Rough figures, taken from calculations and perturbed at random

Task: estimate the approximate DFT-HSE06 result for a N_i-O_i pair in 4H-SiC (P63mc, hexagonal) (remark: N_i–O_i can rearrange into a lower defect; at or just beyond a band edge in HSE06).
Answer: transition level ε(-1/-3) measured down from the CBM 0.25 eV